Q: What does ML-HSE give for Rb2IrCl2F4 (space group C2/m)?
A: The predicted band gap is 1.9 eV.

Q: What does ML-HSE give for iridium zinc fluoride (IrZnF5) (space group C2/c)?
A: The predicted band gap is 3.3 eV.

Task: estimate the ML-HSE result for As2OTl (space group Pmc21).
Answer: predicted band gap 1.2 eV

Task: estimate the ML-HSE result for AsPS4Sn (space group Cccm).
Answer: predicted band gap 1.6 eV

Task: estimate the ML-HSE result for calcium lanthanum rhodium oxide (CaLaRhO4) (space group P3m1).
Answer: predicted band gap 2.8 eV

Q: What does ML-HSE give for manganese thorium sulfide (MnThS3) (space group Cmcm)?
A: The predicted band gap is 1.8 eV.

Q: What does ML-HSE give for YNp2AuS (space group Cmcm)?
A: The predicted band gap is 0.0 eV.

Q: What does ML-HSE give for strontium rhodium arsenide (SrRhAs) (space group I4/mcm)?
A: The predicted band gap is 0.0 eV.

Q: What does ML-HSE give for RaSrNb4O12 (space group P4/mmm)?
A: The predicted band gap is 2.8 eV.

Q: What does ML-HSE06+D3 give for ZrS15O32 (space group Cm)?
A: The predicted band gap is 4.2 eV.

Q: What does ML-HSE give for Ca3SiAs4 (space group Pnma)?
A: The predicted band gap is 1.4 eV.

Task: estimate the ML-DD-RSH-CAM with spin-orbit coupling result for lithium zinc aluminum sulfide (LiZnAlS3) (space group I-42d).
Answer: predicted band gap 5.3 eV

Q: What does ML-HSE give for Tb2OSe2 (space group Pnma) (remark: 4f levels left out)?
A: The predicted band gap is 2.5 eV.

Q: What does ML-HSE give for intermetallic RbK3Ta2Bi2 (space group P3m1)?
A: The predicted band gap is 0.0 eV.

Task: estimate the ML-HSE result for AsFO4V (space group P41).
Answer: predicted band gap 3.5 eV

Q: What does ML-HSE give for manganese gallium oxide (MnGa2O5) (space group Cmcm)?
A: The predicted band gap is 3.0 eV.

Q: What does ML-HSE give for Ca3SiO5 (space group P4/nmm)?
A: The predicted band gap is 5.5 eV.

Q: What does ML-DD-r²SCANH with spin-orbit coupling give for BCdPSb2Sn (space group P-42m)?
A: The predicted band gap is 0.2 eV.

Task: estimate the ML-HSE result for Al2HfNiO6 (space group P-42m).
Answer: predicted band gap 4.7 eV

Task: estimate the ML-DD-r²SCANH with spin-orbit coupling result for Nd2PbS8Si2 (space group Cc) (remark: 4f levels left out).
Answer: predicted band gap 3.5 eV

Task: estimate the ML-HSE result for MnPb15(CN2)8N16 (space group P1).
Answer: predicted band gap 1.4 eV

Q: What does ML-HSE give for zirconium iridium oxide (Zr15IrO32) (space group P1)?
A: The predicted band gap is 2.2 eV.

Q: What does ML-HSE give for AlN9 (space group Pm-3m)?
A: The predicted band gap is 4.9 eV.

Q: What does ML-HSE give for cesium lead nickel fluoride (Cs2PbNiF6) (space group Fm-3m)?
A: The predicted band gap is 5.5 eV.